Estimates for ideal, clean interfaces

- Fdd2 Y3Ge5(001) on P42/mnm GeO2(100): surrogate r2SCAN+rVV10 (remark: this method failed a lab check: work of separation) work of separation 0.92 J/m²
- P42/mnm MgH2 (110)/P42/mnm GeO2 (110) junction: surrogate r2SCAN+rVV10 work of separation 2.2 J/m²
- Pd (111) deposited on CaTiO3 (100) (orthorhombic perovskite type): surrogate r2SCAN+rVV10 (remark: this method failed a lab check: a work of adhesion's change between two substrates) work of separation 1.08 J/m²
- V(110) on LaAlO3(10−14) (rhombohedral perovskite structure): surrogate r2SCAN+rVV10 (remark: this method failed a lab check: a work of adhesion's change between two substrates) work of separation 2.37 J/m²
- Pm-3m HfIr3(111) on R-3c GaF3(0001): surrogate r2SCAN+rVV10 (remark: this method failed a lab check: work of separation) work of separation 2.36 J/m²
- Pm-3m ScPt(110) on P-62m Pt2Ge(10-11): surrogate r2SCAN+rVV10 work of separation 3.2 J/m²
- R-3c LaCuO3 (01-12)/I4/mmm Sr4As2O (001) junction: surrogate r2SCAN+rVV10 (remark: this method failed a lab check: work of separation) work of separation 2.25 J/m²
- Cu(001) on VC(110) (rock salt structure): surrogate r2SCAN+rVV10 (remark: this method has passed no lab check, and failed one on pairs that react) work of separation 3.77 J/m²
- Pmmn Cu3Al (100)/Pm-3m AuZn (100) junction: surrogate r2SCAN+rVV10 work of separation 2.66 J/m²
- Fm-3m Cs2ZrCl6 (111)/P63/mmc BN (0001) junction: surrogate r2SCAN+rVV10 work of separation 0.27 J/m²
- I41md TaAs(001) on Fm-3m SrF2(111): surrogate r2SCAN+rVV10 (remark: this method failed a lab check: work of separation) work of separation 0.38 J/m²
- P63/mmc Be(0001) on Pnma PdGe(011): surrogate r2SCAN+rVV10 work of separation 1.94 J/m²
- P63mc BeO (10-10)/I4/mmm Ca4Sb2O (001) junction: surrogate r2SCAN+rVV10 work of separation 0.59 J/m²
- Fm-3m RbH (100)/Fm-3m NaF (100) junction: surrogate r2SCAN+rVV10 work of separation 0.22 J/m²
- I41/amd GdVO4 (100)/R-3m NiBr2 (0001) junction: surrogate r2SCAN+rVV10 work of separation 0.35 J/m²
- P63/mmc Os (0001)/Pnma NdBO3 (011) junction: surrogate r2SCAN+rVV10 (remark: this method failed a lab check: work of separation) work of separation 1.07 J/m²
- Ru (0001) deposited on W2B (101) (CuAl2 type): surrogate r2SCAN+rVV10 (remark: this method has passed no lab check, and failed one on pairs that react) work of separation 5.5 J/m²
- P42/mnm RuO2 (100)/I41md NbAs (103) junction: surrogate r2SCAN+rVV10 work of separation 1.66 J/m²
- P63/mmc BN(0001) on P3121 BeF2(01-11): surrogate r2SCAN+rVV10 work of separation 0.28 J/m²
- P63/mmc V2AlC (0001)/P4/nmm TaMoN (001) junction: surrogate r2SCAN+rVV10 work of separation 3.21 J/m²
- Cmc21 WP2 (021)/Fm-3m Al (100) junction: surrogate r2SCAN+rVV10 work of separation 1.78 J/m²
- Fm-3m VN(100) on P-62m TaN(10-10): surrogate r2SCAN+rVV10 work of separation 3.64 J/m²
- C2/m NbTe2 (10-1)/R-3m AgScO2 (01-12) junction: surrogate r2SCAN+rVV10 (remark: this method failed a lab check: work of separation) work of separation 0.31 J/m²
- CuPd(110) on Mg-ended MgB2(0001) (aluminium diboride structure): surrogate r2SCAN+rVV10 (remark: this method has passed no lab check, and failed one on pairs that react) work of separation 3.48 J/m²